Estimated by a model fitted to DFT

Sn at a site normally held by Zn next to one Fe atom in an interstitial position in wurtzite ZnO was studied in ML-predicted HSE06, where its binding energy when E_F lies at the valence band's top equals -2.11 eV. A Sn_Al substitution beside a Mg atom occupying an Al site in θ-Al2O3 was studied in surrogate HSE06, where its energy gain upon Mg_Al(-1) + Sn_Al(-1) → Mg_Al–Sn_Al(-2) equals -0.3 eV. Within ML-estimated HSE06, the La_In substitutional defect and one W atom in place of a host In atom on neighbouring sites in c-In2O3 is found to have a binding energy of the neutral pair of 0.19 eV. An interstitial Cr atom as a nearest neighbour of the Si vacancy in low quartz (SiO2) was studied in ML-predicted HSE06, where its pair binding energy (v_Si(-3) + Cr_i(0) → v_Si–Cr_i(-3)) equals 4.53 eV.